Na2WMoO6 (P21/c)
functional: ML-r2SCAN+U
B$_0$: 172 GPa

NiRh$_3$Zr$_4$ (I4/mmm, no. 139)
functional: ML-r²SCAN
B$_0$: 164 GPa

Ag$_3$KNa$_2$P$_2$ (R$\bar{3}$m, no. 166)
functional: ML-r2SCAN+rVV10
B$_0$: 38 GPa

CaSb2Te3 (Immm)
functional: ML-r2SCAN+rVV10
B$_0$: 43 GPa